Approximate values: calculated results with some random noise added.

Entry for YB₂ on Ge(100) (remark: this method failed its lab check): approximate r2SCAN with HSE06 band edges φ_Bp = 0.21 eV.
The approximate r2SCAN with HSE06 band edges data give the φ_Bp for the crystalline MoTaC₂/amorphous HfO₂ interface, interfacial oxygen 4.5 nm⁻² (remark: a learned potential made the glass; doubtful) as about 4.17 eV.
For the φ_Bp of a film of PtCoO₂(011̄2) on Te(101̄0) (remark: this method failed a lab check: a barrier's change between two metals on one substrate), approximate r2SCAN+rVV10 with HSE06 band edges yields about 0.17 eV.
We report the approximate r2SCAN with HSE06 band edges φ_Bp for the Y₃Os/amorphous SiO₂ interface (remark: a learned potential made the glass; doubtful) as 5.06 eV.
For a film of Ti₂AlN(0001) on CoAl₂O₄(111) (remark: this method failed a lab check: a barrier's change between two metals on one substrate), the φ_Bp expected from approximate r2SCAN+rVV10 with HSE06 band edges is about 2.7 eV.
What does approximate r2SCAN+rVV10 with HSE06 band edges give for the φ_Bp of a film of HoHg(110) on ErNiSb(110) (remark: this method failed a lab check: a barrier's change between two metals on one substrate; 4f levels left out)? -0.01 eV.
When a film of TaN(112̄0) (P6̄2m) on InSbS₃(001) (remark: this method failed a lab check: a barrier's change between two metals on one substrate) is treated with approximate r2SCAN+rVV10 with HSE06 band edges, the φ_Bp is about 0.63 eV.
The approximate r2SCAN with HSE06 band edges data give the φ_Bp for Er3Si5 on Si(110), with segregated Te (remark: this method failed its lab check; 4f levels left out) as 0.8 eV.
If you need the φ_Bp for a film of Ag₃Sn(001) on MgO(100) (remark: this method failed a lab check: a barrier's change between two metals on one substrate), approximate r2SCAN+rVV10 with HSE06 band edges gives 2.74 eV.
For a system consisting of Fd-3m PrPt2(110) on F-43m YNiBi(110) (remark: this method failed a lab check: a barrier's change between two metals on one substrate; 4f levels left out), the approximate r2SCAN+rVV10 with HSE06 band edges φ_Bp is about -0.64 eV.
In approximate r2SCAN+rVV10 with HSE06 band edges, the φ_Bp associated with a film of Ti₂AlC(0001) on Sr₂ZnN₂(110) (remark: this method failed a lab check: a barrier's change between two metals on one substrate) is 1.5 eV.
When the Ni₃Al/amorphous HfSiO₄ interface (remark: a learned potential made the glass; doubtful) is treated with approximate r2SCAN with HSE06 band edges, the φ_Bp is about 4.6 eV.
Evaluating the φ_Bp for a film of NiGe(001) on CdTe(100) (remark: this method failed a lab check: a barrier's change between two metals on one substrate) with approximate r2SCAN+rVV10 with HSE06 band edges gives about 0.85 eV.
Based on approximate r2SCAN with HSE06 band edges, the φ_Bp for Ti₃Rh₅ on ZnO(0001̄) (remark: this method failed its lab check) is estimated at 1.54 eV.
Next is RhSi on Si(110), with Al segregated at the interface (remark: this method failed its lab check), where approximate r2SCAN with HSE06 band edges puts the φ_Bp at about 0.91 eV.
The approximate r2SCAN with hybrid band edges number for the hole injection barrier of amorphous Ba₂In₂O₅/4H-SiC (remark: a learned potential made the glass) is 1.8 eV.
Result for amorphous Ti₀.₅Zr₀.₅O₁.₄₅N₀.₃₆/GaN (remark: a learned potential made the glass), approximate r2SCAN with hybrid band edges level, hole injection barrier: about 0.04 eV.
